Na4Ga3InSi8O24 in P2 by ML-r2SCAN => rigidity modulus 74 GPa
Se11Hg in C2 by ML-r2SCAN+rVV10 => rigidity modulus 12.1 GPa
praseodymium manganese nickel antimonide (PrMn2Ni3Sb3) in R-3m by ML-r2SCAN => rigidity modulus 42.5 GPa
Rh<sub>2</sub>MgPa in Fm-3m by ML-r2SCAN => rigidity modulus 24.4 GPa
Ga<sub>2</sub>Ni<sub>6</sub>P in P-62m by ML-r2SCAN => rigidity modulus 62 GPa
Ti<sub>4</sub>Sr<sub>18</sub>N<sub>17</sub> in P-1 by ML-r2SCAN => rigidity modulus 32.1 GPa
Ag<sub>3</sub>KO<sub>2</sub> in Ibam by ML-r2SCAN => rigidity modulus 12.1 GPa
SrBr<sub>2</sub>·H<sub>2</sub>O in Pnma by ML-r2SCAN => rigidity modulus 11.4 GPa
Au<sub>3</sub>CuCs<sub>4</sub>Ge<sub>4</sub>S<sub>16</sub> in Cmmm by ML-r2SCAN => rigidity modulus 5.2 GPa
Al<sub>3</sub>Zr<sub>2</sub>Si<sub>4</sub> in Pnma by ML-r2SCAN => rigidity modulus 77 GPa
Sr<sub>9</sub>Nb<sub>2</sub>OCN<sub>10</sub> in P2<sub>1</sub>/c by ML-r2SCAN+rVV10 => rigidity modulus 36.8 GPa
Pt<sub>7</sub>Mo<sub>7</sub>V<sub>6</sub> in Pmm2 by ML-r2SCAN => rigidity modulus 115 GPa